Properties predicted by machine learning (not simulated directly)

Calculations on Sc2O2S in P63/mmc, hexagonal (absolute temperature 300 K) with ML-r2SCAN yield an isotopically pure lattice thermal conductivity of 15.6 W/(m K).
With ML-r2SCAN and r2SCAN+rVV10, we obtain for C11H11N3O in P-1, triclinic an electronic permittivity of 3.07.
With ML-r2SCAN, we obtain for MgSiN2 in P-1, triclinic (absolute temperature 300 K) an isotopically pure lattice thermal conductivity of 21.1 W/(m K).
With ML-r2SCAN, we obtain for the (1 1 0) face of Pd2Ge5 in C2/c, monoclinic a work function of 4.53 eV.
With ML-r2SCAN, we obtain for the (1 1 0) face of Mg2Zn in Fm-3m, cubic a work function of 3.85 eV.
With ML-r2SCAN+rVV10 with HSE06 band edges, we obtain for an AlN(10-10) [P63mc]/Y6WO12(01-12) [R-3] stack a valence offset (film less substrate) of 0.95 eV.
Calculations on the (0 1 0) face of La2ZnInSe5 in Cmc21, orthorhombic with ML-r2SCAN+rVV10 yield a work function of 4.39 eV.
Calculations on the (1 1 -1) face of CoGeNb2O8 in C2/m, monoclinic (from the bulk band edges) with ML-r2SCAN+U yield an ionization energy of 7.48 eV.
Calculations on a-Si0.95Y0.05O0.809N0.777 with ML-r2SCAN with HSE06's shift (remark: a learned potential made the glass; this method failed a lab check) yield a predicted Tauc gap of 4.91 eV.
With ML-r2SCAN, we obtain for Hg2RaO3 in C2/c (at 300 K) an isotopically pure lattice thermal conductivity of 1.77 W/(m K).
With ML-r2SCAN, quasi-harmonic to first order, we obtain for MgGaO(LuO3) in Pnma, orthorhombic a mean linear thermal expansion at 300 K by r2SCAN of 7.8 10⁻⁶/K.
Calculations on Ce8H14N4O6P2 in P-1, triclinic with ML-r2SCAN+rVV10 yield a mean electron mass of 12.5 m_e.
Calculations on C8H16N4O5 in P21, monoclinic with ML-r2SCAN+rVV10 yield a hole mass of 11.1 m_e.
With ML-r2SCAN, we obtain for LiSrP3O9 in P-1, triclinic an electronic permittivity of 2.50.
Calculations on the BaZrxTi1−xO3 (x = 0.5)–NaSbO3 heterointerface (substrate: NaSbO3(001)) with an ML model of a dielectric-dependent hybrid with spin–orbit coupling (remark: this method failed a lab check) yield a hole barrier from the first layer into the second of 1.01 eV.
With ML-r2SCAN, we obtain for the (1 1 0) face of AsCo in Pm-3m, cubic an adsorption energy of CO by r2SCAN of -1.19 eV.
With ML-r2SCAN, we obtain for Cu3Ga3Al in P3m1 a shear modulus of 45.7 GPa.
Calculations on the F_Te defect in FeTe2 in Pnnm, orthorhombic with ML-HSE06 (remark: further charges may be stable) yield a transition level above valence band (+1/0) of 0.07 eV.
Calculations on Rb2PdS2 in Immm, orthorhombic with ML-r2SCAN+rVV10 (remark: without LO-TO splitting) yield a top optical phonon of 322 cm-1.
Calculations on Mo(110) on LiF(110) (rock salt structure) with ML-r2SCAN+rVV10 with HSE06 band edges yield an electron barrier of 5.43 eV.
With an ML model of a dielectric-dependent hybrid with spin–orbit coupling, we obtain for the β-Al0.75In0.5Ga0.75O3–β-(AlxGa1−x)2O3 (x = 0.75) heterointerface (substrate: β-Ga2O3(010)) (remark: this method failed a lab check) an electron barrier from the first layer into the second of 1.52 eV.
Calculations on the Pd3B(001) [Pnma]/MoO3(100) [Pnma] interface with ML-r2SCAN+rVV10 (remark: this method failed a lab check) yield a work of separation of 1.00 J/m².
Calculations on Au3GaO6 in C2/m, monoclinic with ML-r2SCAN yield a shear modulus of 34.6 GPa.
With ML-r2SCAN+rVV10, we obtain for SrRu2O6 in P63/mcm, hexagonal a shear modulus of 41.9 GPa.